These calculated values have been blurred a little, so none is exact.

Note that the approximate r2SCAN meta-GGA upper bound on the migration barrier (in all three dimensions) for Ca hopping between interstitial positions in wurtzite BeO (q = +2) (remark: r2SCAN's barrier changed by +0.30 eV from the smaller supercell to the larger, so it may not be converged in the cell's size) is 2.36 eV.
Entry for Cmcm YBO₃ (100) grown on Pm3̄m Sr₃BiN (110): approximate r²SCAN+rVV10 with HSE06 band edges valence offset (film less substrate) = -4.04 eV.
The binding energy (positive if they attract) (between neutral defects) that approximate HSE06 hybrid DFT assigns to a defect pair of a substitutional Sn impurity at the In site and a P vacancy in InP is 1.61 eV.
The conduction offset (film less substrate) that approximate r²SCAN+rVV10 with HSE06 band edges assigns to F-43m AlSb(111)B on R-3m Bi4Te3(10-14) is 1.7 eV.
The hole barrier from the first layer into the second that approximate dielectric-dependent hybrid + spin-orbit coupling assigns to a Ca₀.₅Sr₀.₅SnO₃/LaSc₀.₅Ga₀.₅O₃ heterostructure, (001) orientation, at the in-plane lattice constant of SrZr₀.₅Ti₀.₅O₃ is about -0.8 eV.
Result for a defect pair of a substitutional Y impurity at the Al site and a substitutional Y impurity at the Al site in α-Al₂O₃ (No. 167), approximate HSE06 hybrid DFT level, transition level above valence band (+2/+1): about -0.1 eV.
The free energy of segregation to grain boundaries that approximate r2SCAN meta-GGA assigns to Cr in Ni at 650 K is about -0.22 eV.
The short answer is that the approximate HSE06 hybrid DFT metastable transition level below conduction band (-2/-3) for a defect pair of a substitutional C impurity at the O site and a substitutional C impurity at the O site in ferroelectric orthorhombic HfO₂ (remark: a level of C_O–C_O may be missing) is about 0.26 eV.
According to approximate r²SCAN+rVV10 with HSE06 band edges, the conduction offset (film less substrate) for Cmce FeSi₂ (010) grown on Cmcm BaCu₄S₃ (010) equals about 0.94 eV.
The value we adopt for the approximate r2SCAN meta-GGA energy relative to the main interface site (in place of Ga, in the first atomic layer of Al0.5Ga0.5As) of Cd_Al or Cd_Ga at the Al₀.₅Ga₀.₅As/GaAs(001) interface (areal density 1.56 × 10¹⁴ cm⁻²) is 0.0 eV.
Result for the Sn impurity occupying Si site 7 in the amorphous Ti₀.₆₂Si₀.₃₈ contact film on Si (sample 4, neighbouring atoms: 7 Ti and 2 Si), approximate r²SCAN (VASP, relaxed, spin orbit: False) level, segregation energy from the bulk: about 0.92 eV.
With exchange and correlation described by approximate r²SCAN+rVV10, the work of separation for P3̄m1 SnS₂ (0001) on P6₃mc GaN (0001)A is about 1.3 J/m².
Approximate r2SCAN meta-GGA | Be_Ga or Be_In at the In₀.₂₅Ga₀.₇₅N/GaN(0001) interface (areal density 0.95 × 10¹⁴ cm⁻²) | segregation energy (from the interior of In0.25Ga0.75N) | about 0.21 eV
For a defect pair of a substitutional Zn impurity at the Ga site and a substitutional Zn impurity at the Ga site in CuAu-I ordered InGaAs₂ (ordered alloy phase), the binding energy (positive if they attract) (between neutral defects) expected from approximate HSE06 hybrid DFT is about -0.2 eV.
The approximate r2SCAN meta-GGA result for the transition level above valence band (+1/0) of a defect pair of a substitutional Al impurity at the Y site and a substitutional Al impurity at the Y site in cubic Y₂O₃ is 1.00 eV.
